amorphous Si/Al-doped HfO2 (6 cation % Si and 3 cation % Al) by ML-r2SCAN (remark: a learned potential made the glass) → static dielectric constant 17.7
amorphous Ge-In-Sn-O (cation ratio Ge:In:Sn = 52:42:6) by ML-r2SCAN (remark: a learned potential made the glass) → static dielectric constant 11.7
amorphous Si27.3Hf10.1O38.2N24.4 by ML-r2SCAN (remark: a learned potential made the glass) → static dielectric constant 9.0
amorphous Zr21.8Si15.8O37.5N25 by ML-r2SCAN (remark: a learned potential made the glass) → static dielectric constant 17.8